## TbRu3B2 (space group #191)
ML-DFT-r2SCAN results
bulk modulus B: 235 GPa

## HfTi4AlWN (space group P4mm), (103) surface
ML-RPBE results
RPBE-calculated nitrogen adsorption energy ΔE_N*: -2.8 eV

## NaTa3O8 (space group #15)
ML-DFT-r2SCAN results
hole effective mass mh*: 3 m0

## ZnAlPS (space group #26), Ag replacing Zn (Ag_Zn)
an ML model of the study of a defect (r²SCAN, against HSE06's band edges, with one trapped carrier's self-interaction removed) results
remark: further charges may be stable
formation energy of the defect with the Fermi level at mid-gap, under growth conditions that favour it: 0.4 eV

## Al(001) on N-ended Ti3AlN(001) (antiperovskite structure)
ML-r²SCAN+rVV10 results
remark: this method failed a lab check
ideal work of separation: 2.3 J m⁻²

## tetragonal Nb5Te4(110) covered by fcc Al(111)
ML-r²SCAN+rVV10 results
remark: this method failed a lab check
ideal work of separation: 0.9 J m⁻²

## BaSr2O3 (space group P-3m1), (0001) surface, from the bulk band edges
ML-DFT-r2SCAN results
ionization potential: 2.4 eV

## amorphous Zr48Ta29Hf23 oxide
ML-r²SCAN+rVV10 results
remark: a learned potential made the glass
E-modulus: 127 GPa

## Sc2CdTe4 (space group #227), neutral vacancy on the Te sublattice (V_Te), Te-rich limit
ML-DFT-r2SCAN results
defect formation enthalpy ΔHf: 2.6 eV

## 46B2O3·54SiO2 glass
ML-r²SCAN+rVV10 results
remark: a learned potential made the glass
energy of formation ΔEf: -2.7 eV per atom

## Al4GeS4 (space group #216), (221)-oriented surface
ML-DFT-r2SCAN results
surface energy γ: 0.8 J m⁻²

## 39B2O3·58.2TiO2·2.8Ta2O5 glass
ML-r²SCAN with HSE06's shift results
remark: a learned potential made the glass; this method failed a lab check
estimated Tauc bandgap Eg: 4.3 eV